Estimates, from a fitted model

ML-estimated static dielectric constant
TiSrSi3O9 9.2
BeZr0.1Ti0.9O3 40.3
V3Nb4Li5O20 17.9
CuHoO3 15.0
Sr2YbTaO6 26.4
VZnNaO4 8.1
SrNH 13.3
CaSr2Si2O7 9.5
Sr1.98Ca0.02CoSi2O7 8.6
YNbTiO6 25.2
Y3TaZnWO11 20.1
Na0.91Ag1.09MoO4 8.3
Ba3Rb2P4Se14 10.0
SnBeAs2 12.9
Pr0.05Er1.95Pt2O7 (space group Fd-3m) 14.0
C2P2O 4.30
SnZrSr2O6 20.9
Ti4Dy2Sr6O17 61
HoCe2SbO7 20.0
ordered ZnHf0.5Ti0.5O3 28.4
Ba1.152Sr0.768Nd0.04Ce0.04MgGe2O7 9.7
CsAg3SnO4 10.1
InZn2TaSe6 (space group R3) 12.5
FeC 28.3
WGePbO6 (space group P312) 35.8
ScEuS3 18.2
HoTiNbO6 25.6
CeRu0.03Ti0.97TaO6 44.1
CsTi0.18W1.82O6 25.6
Mg2.23Mn0.6O4 11.3
Ca3LaNb3S12 22.8
Zr0.86Y0.14O1.943 (space group Fm-3m) 30.9